At room temperature, Cs2Ag8ZnSnS8 has an ML-estimated Debye temperature θ_D of 160 K.
Furthermore, Mg(GaGe)2 exhibits an ML-estimated shear modulus of 27.0 GPa.